Approximate values from a learned model for materials that may not exist.

| formula | theory | remark | n-SBH [eV] |
|---|---|---|---|
| P63/mmc NbSe2(0001) on R-3 MgPSe3(0001) | ML-r2SCAN+rVV10 with HSE06 band edges | this method failed a lab check | 2.05 |
| Fm-3m vanadium dihydride (110)/R-3m NaScO2 (10-14) interface | ML-r2SCAN+rVV10 with HSE06 band edges | this method failed a lab check | 1.90 |
| R-3m Ti8C5 (0001)/I-42d silica (101) interface | ML-r2SCAN+rVV10 with HSE06 band edges | this method failed a lab check | 2.50 |
| Pmmn Cu3Sn (001)/Pnma yttrium fluoride (101) interface | ML-r2SCAN+rVV10 with HSE06 band edges | this method failed a lab check | 3.68 |
| Cmcm CaAg (001)/Pnma tin selenide (100) interface | ML-r2SCAN+rVV10 with HSE06 band edges | this method failed a lab check | 0.03 |
| Pm-3m YMg(111) on P-4m2 AlGaAs2(001) [zincblende (100)], fit 3 | ML-r2SCAN+rVV10 with HSE06 band edges | this method failed a lab check | 0.79 |
| Im-3m Li(100) on Fm-3m MgSe(100) | ML-r2SCAN+rVV10 with HSE06 band edges | this method failed a lab check | -0.06 |
| Fm-3m gold (111)/F-43m gallium antimonide (110) interface | ML-r2SCAN+rVV10 with HSE06 band edges | this method failed a lab check | 0.48 |
| Im-3m tantalum (110)/Fm-3m calcium oxide (100) interface | ML-r2SCAN+rVV10 with HSE06 band edges | this method failed a lab check | 0.99 |
| I4/mmm zirconium trialuminide (101)/I4/mmm Ca4Sb2O (001) interface | ML-r2SCAN+rVV10 with HSE06 band edges | this method failed a lab check | 0.42 |
| P63/mmc cadmium (10-10)/Fm-3m lead selenide (100) interface | ML-r2SCAN+rVV10 with HSE06 band edges | this method failed a lab check | -0.32 |
| P63/mmc chromium aluminum carbide (0001)/Cc gallium(III) sulfide (010) interface | ML-r2SCAN+rVV10 with HSE06 band edges | this method failed a lab check | 1.24 |
| R-3m PtCoO2 (0001)/Fm-3m strontium sulfide (100) interface | ML-r2SCAN+rVV10 with HSE06 band edges | this method failed a lab check | 0.63 |
| Pm-3m LiTl (110)/P-3m1 BaMg2P2 (10-11) interface | ML-r2SCAN+rVV10 with HSE06 band edges | this method failed a lab check | 0.41 |
| P63/mmc Ti(0001) on Im-3 IrP3(100) | ML-r2SCAN+rVV10 with HSE06 band edges | this method failed a lab check | 1.08 |
| R-3m Pt2Te3 (0001)/P42/mnm magnesium fluoride (110) interface | ML-r2SCAN+rVV10 with HSE06 band edges | this method failed a lab check | 2.90 |
| P63/mmc titanium (10-11)/P42/mnm zinc fluoride (110) interface | ML-r2SCAN+rVV10 with HSE06 band edges | this method failed a lab check | 0.85 |
| P-31m Ta2N(0001) on Fm-3m KH(110) | ML-r2SCAN+rVV10 with HSE06 band edges | this method failed a lab check | 0.50 |
| P63/mmc hafnium (10-10)/P4/nmm SrTiN2 (001) interface | ML-r2SCAN+rVV10 with HSE06 band edges | this method failed a lab check | -0.09 |
| Cmcm hafnium digermanide (001)/I4/mmm Ba2ZnN2 (001) interface | ML-r2SCAN+rVV10 with HSE06 band edges | this method failed a lab check | 0.71 |
| Pm-3m AuZn (110)/Pa-3 SrN2O6 (110) interface, coincidence cell 2 | ML-r2SCAN+rVV10 with HSE06 band edges | this method failed a lab check | 1.05 |
| Fm-3m silver (111)/P63/mmc lithium phosphide (0001) interface, coincidence cell 2 | ML-r2SCAN+rVV10 with HSE06 band edges | this method failed a lab check | 0.24 |
| R-3m PtCoO2 (0001)/Fm-3m xenon (111) interface | ML-r2SCAN+rVV10 with HSE06 band edges | this method failed a lab check | 3.40 |
| Fm-3m indium monotelluride (110)/Pmc21 AlGaN2 (100) [wurtzite (11-20)] interface | ML-r2SCAN+rVV10 with HSE06 band edges | this method failed a lab check | 1.93 |
| P63/mmc magnesium (0001)/Cmcm tantalum(V) nitride (001) interface | ML-r2SCAN+rVV10 with HSE06 band edges | this method failed a lab check | 0.07 |
| Pm-3m PrMg(100) on F-43m NbFeSb(100) | ML-r2SCAN+rVV10 with HSE06 band edges | this method failed a lab check; 4f levels left out | 0.40 |
| Pm-3m VRh3 (110)/I41/amd terbium phosphate (100) interface | ML-r2SCAN+rVV10 with HSE06 band edges | this method failed a lab check; 4f levels left out | 3.38 |
| P63/mmc Ta4AlC3 (0001)/Fm-3m potassium oxide (111) interface | ML-r2SCAN+rVV10 with HSE06 band edges | this method failed a lab check | 2.52 |
| Fd-3m Bi2Ru2O7(111) on Imma SiB3(010) | ML-r2SCAN+rVV10 with HSE06 band edges | this method failed a lab check | 1.03 |
| I4/mmm molybdenum disilicide (110)/Fddd scandium(III) sulfide (001) interface | ML-r2SCAN+rVV10 with HSE06 band edges | this method failed a lab check | 0.34 |
| Pnma platinum silicide (101)/F-43m cadmium selenide (110) interface | ML-r2SCAN+rVV10 with HSE06 band edges | this method failed a lab check | 0.05 |
| P6/mmm zirconium diboride (10-11)/F-43m beryllium selenide (100) interface | ML-r2SCAN+rVV10 with HSE06 band edges | this method failed a lab check | 1.71 |